# Surrogate-model predictions

ML-r2SCAN+rVV10 gives Sc5Bi3Br (P63/mcm) a heat of formation of -0.89 eV per atom.
ML-r2SCAN+rVV10 predicts that Fm-3m ThO2(110) on R-3m MgAl2Se4(0001) (remark: this method failed a lab check) has an interface separation energy of 0.38 J m⁻².
ML-HSE06 gives KGa2AgGe2O8 (I-4) an ion-clamped dielectric constant of 2.76.
ML-r²SCAN predicts that TbCrMo5S8 (P1) has a shear modulus of 44.2 GPa.
ML-HSE06+SOC gives the interface of In0.1875Ga0.8125Sb with In0.375Al0.625Sb, pseudomorphic on GaSb(001) (remark: this method failed a lab check) a conduction-band edge of In0.375Al0.625Sb above that of In0.1875Ga0.8125Sb of 0.54 eV.
ML-r2SCAN+rVV10 gives a-Si25.4Al14.3O36.2N24.1 (remark: a learned potential made the glass) a volumetric mass density of 2.86 g/cm³.
ML-r²SCAN predicts that a-In19.4Ga18.2Ge2O60.4 (remark: a learned potential made the glass) has a total dielectric constant (electronic + ionic) of 13.8.
ML-r2SCAN+U gives Fe2TiV3(AsO4)6 (No. 1) an estimated E_gap of 0.94 eV.